Calculated results with some random noise added

At the approximate HSE06 level, a pair made of a nitrogen substitutional on oxygen and a magnesium substitutional on aluminum in alpha-aluminum oxide (remark: Mg_Al–N_O(+4) can rearrange into a lower defect; Mg_Al–N_O(+4) may not be converged) shows a trap depth E_c − E_t (+4/+3) of 7.77 eV. According to approximate HSE06, As on Si's site next to F on O's site in α-quartz SiO2 [P3221] has a trap depth E_c − E_t (0/-2) of 0.99 eV. According to approximate HSE06, a pair made of a lutetium substitutional on hafnium and a carbon substitutional on oxygen in monoclinic hafnia [P2₁/c] has a trap depth E_c − E_t (0/-3) of 2.21 eV. At the approximate HSE06 level, an aluminum substitutional on silicon in Si₂N₂O (disilicon dinitride oxide) [Cmc2₁] shows a trap depth E_c − E_t (+1/0) of 6.35 eV. According to approximate HSE06, hydrogen in an interstitial position in zincblende SiGe [F-43m] (ordered alloy) has a trap depth E_c − E_t (+1/-1) of 0.73 eV. According to approximate HSE06, a pair made of a germanium substitutional on lanthanum and a germanium substitutional on lanthanum in A-lanthana (remark: some electrons of Ge_La–Ge_La(-4) may be the host's own; Ge_La–Ge_La(-4) may not be converged; the host may rearrange around Ge_La–Ge_La(-4)) has a trap depth E_c − E_t (-2/-4) of 0.28 eV. According to approximate HSE06, a pair made of a vacancy on the nitrogen sublattice and an oxygen substitutional on nitrogen in GaN (gallium nitride) has a trap depth E_c − E_t (+4/+2) of 3.48 eV. According to approximate HSE06, a pair made of a vacancy on the gallium sublattice and an arsenic antisite on the gallium site in GaAs (gallium arsenide) (remark: As_Ga–v_Ga(+1) can rearrange into a lower defect; As_Ga–v_Ga can rearrange into a lower defect) has a trap depth E_c − E_t (+1/0) of 0.76 eV. According to approximate HSE06, Ge on Al's site next to Zn on Al's site in wurtzite AlN [P63mc] has a trap depth E_c − E_t (0/-2) of 0.88 eV. At the approximate HSE06 level, an oxygen divacancy in zircon-type hafnium silicate shows a trap depth E_c − E_t (+2/+1) of 3.84 eV.